Estimates from a network trained on simulations for materials that may not exist

AgCaF3 [R3c] was studied in ML-DFT-r2SCAN, where its electron density of states mass equals 0.62 m_e.

BaNaF3 [Pm-3m] was studied in ML-DFT-r2SCAN, where its electron density of states mass equals 0.64 m_e.

Within ML-r2SCAN+rVV10, PaCuAgTe3 [Cmcm] is found to have an electron density of states mass of 8.0 m_e.

Within ML-r2SCAN+U, NiNb3P6O24 [P1] is found to have an electron density of states mass of 5.6 m_e.

C15H18N2O4 [P-1] was studied in ML-r2SCAN+rVV10, where its electron density of states mass equals 7.2 m_e.

MgBe2O3 [Immm] was studied in ML-r2SCAN+U, where its electron density of states mass equals 0.45 m_e.

Within ML-DFT-r2SCAN, W2Sr3O9 [C2/c] is found to have an electron density of states mass of 1.99 m_e.

K2Na6LiV3Se12 [R3m] was studied in ML-r2SCAN+rVV10, where its electron density of states mass equals 5.4 m_e.